Estimates, from a fitted model

Columns: ML-estimated enthalpy of formation [eV per atom]; ML-estimated Debye temperature [K]; ML-estimated volume modulus [GPa]
orthorhombic LaCoNi2O5 (space group Pbam, No. 55): -1.97 424 150
ZrC2: -0.48 640 193
Ag2Sb: 0.01 186 73
CoO4: -0.48 283 18.2
Sr2IrTaO6: -2.72 381 183
Rb3Bi2: -0.49 114 15.4
RbAl: 0.00 158 12.3
As2H8O4S: -0.73 258 15.1
SmCu0.5In1.5: -0.53 249 64
IH4PO4: -1.31 240 17.3
Y0.96Zn0.04As (space group Fm-3m): -1.62 336 81
titanium monochloride: -1.34 301 39.6
Na2Li5FeTc2O12: -1.92 440 65
Fe2O: -0.80 356 129
Pr2V2As2O13: -2.53 417 100
monoclinic Ce2P3N7 (space group C2/c, No. 15): -1.27 568 150
Nb0.9844Cr0.0856S2: -1.20 328 69
As5Ga3: -0.31 295 59
thallium triiodide: -0.34 92.1 10.3
Cd3Rh: -0.17 230 96
tetragonal ErGe5Ni (space group P4/mmm, No. 123): -0.39 307 95
K2CuBr4: -1.39 140 15.1
Sm2Gd2SO5: -3.67 358 124
SrPCl3: -1.88 200 21.8